Predictions of a model fitted to DFT for real and hypothetical materials (not first-principles results):

glassy Si0.77Sr0.23O1.615N0.103; ML-hybrid DFT (HSE06) (remark: a learned potential made the glass); predicted E_g including tail states: 4.8 eV
CaP (P-62m); ML-DFT (r2SCAN); ion-clamped dielectric constant (r²SCAN): 7.2
Y3ScO6 (Cmc21, No. 36), F_O; ML-hybrid DFT (HSE06) (remark: further charges may be stable); (0/−1) charge transition level above the VBM: 5.2 eV
Ta5B6 on AlN(000-1); ML-r2SCAN with HSE06 band edges (remark: this method failed a lab check); Schottky barrier Φ_n: 2.2 eV
VN2Cl4 (P2/m, No. 10); ML-r2SCAN+U+rVV10; shear modulus G: 7 GPa
ZnPt3O7·3H2O (R-3, No. 148); ML-r2SCAN+U+rVV10 and HSE06; static dielectric constant: 8
H6C2Br5ClO4 (P4/m, No. 83); ML-r2SCAN+rVV10; conduction-band effective mass: 2.2 m_0
Zr0.8Hf0.2O1.45N0.36 in contact with GaN; ML-r2SCAN with hybrid band edges (remark: a learned potential made the glass; this method failed a lab check); CBO (Zr0.8Hf0.2O1.45N0.36 relative to GaN): 0.9 eV